Machine-learning estimates, not calculations

At the ML-DFT-HSE06 level, a Sb substitutional on Si complexed with a missing Si atom in α-quartz SiO2 shows a pair binding energy (neutral defects, energy released on pairing) of 3.87 eV.
According to ML-DFT-HSE06, a Sr substitutional on Al complexed with Mn at an interstitial site in theta-Al2O3 has a pair binding energy (Fermi level at the conduction band minimum, energy released on pairing) of 0.12 eV.
According to estimated DFT-HSE06, an As substitutional on O complexed with a Ge substitutional on In in monoclinic InGaZnO4 (space group P2/m, monoclinic) (atomically ordered alloy) has a pair binding energy (Fermi level at the valence band maximum, energy released on pairing) of -1.08 eV.
At the ML-estimated DFT-HSE06 level, a Lu substitutional on Zn complexed with Mn at an interstitial site in wurtzite ZnO (space group P63mc, hexagonal) shows a pair binding energy (Lu(Zn) (q = +1) + Mn(i) (q = +1) -> (Lu(Zn)-Mn(i)) (q = +2), energy released on pairing) of -0.41 eV.